| formula | method | remark | W_sep (unrelaxed) [J m⁻²] |
|---|---|---|---|
| crystalline TcW/amorphous hafnium oxide stack, interfacial oxygen 4.5 nm⁻² | ML-r2SCAN meta-GGA | a learned potential made the glass | 2.95 |
| crystalline IrMo/amorphous hafnium oxide stack | ML-r2SCAN meta-GGA | a learned potential made the glass | 2.79 |
| Nb3Zr/amorphous hafnium silicate stack | ML-r2SCAN meta-GGA | a learned potential made the glass | 2.31 |
| Lu3Be/amorphous zirconia stack | ML-r2SCAN meta-GGA | a learned potential made the glass | 4.82 |
| largely disordered PtZr/amorphous alumina stack, interfacial oxygen 7 nm⁻² | ML-r2SCAN meta-GGA | a learned potential made the glass | 3.28 |
| PtMg on amorphous ZrO2 | ML-r2SCAN meta-GGA | a learned potential made the glass | 2.30 |
| Nb3W/amorphous zirconia stack | ML-r2SCAN meta-GGA | a learned potential made the glass | 3.39 |
| GaNb/amorphous hafnium silicate stack, interfacial oxygen 7 nm⁻² | ML-r2SCAN meta-GGA | a learned potential made the glass | 1.61 |